GaC3N5 [No. 6], neutral C vacancy, carbon chemical potential at its upper limit
functional: ML-r²SCAN
formation energy: 0.94 eV

Co2CaTlF8 [No. 2]
functional: ML-r2SCAN+U+rVV10
formation enthalpy: -2.62 eV per atom

cubic strontium nickel molybdate (110), from the bulk band edges
functional: ML-r2SCAN+U
valence band maximum below the vacuum level: 6.46 eV

ZnLaF6 [No. 163]
functional: ML-r²SCAN
bulk elastic modulus: 41.3 GPa

Zn2LiF5 [No. 63]
functional: ML-r²SCAN
electron effective mass m*: 0.53 mₑ

Pt9Fe6Mn2K3 [No. 136]
functional: ML-r²SCAN
bulk elastic modulus: 70 GPa

amorphous Sn0.36In0.32Hf0.23Zr0.09O1.84
functional: ML-r²SCAN
remark: a learned potential made the glass
low-frequency dielectric constant: 16.8

crystalline Pt3Ti on amorphous SiO2
functional: ML-r²SCAN
remark: a learned potential made the glass; this method failed a lab check
effective work function of the metal on the dielectric: 4.71 eV